# Learned estimates of DFT results for known or invented materials

Lu5Si3 on AlP(001); ML-r2SCAN meta-GGA; interface energy 0.15 J/m²
bilayer CrPSe4; ML-r2SCAN+rVV10 (remark: this method failed a lab check); work of separation 0.266 J/m²
amorphous Al53Y25Si15Ti7 oxide; ML-r2SCAN meta-GGA (remark: a learned potential made the glass); estimated gap with tail states 3.50 eV
Co16Si15As (R3), (01-15) slab; ML-r2SCAN meta-GGA; surface energy 1.90 J/m2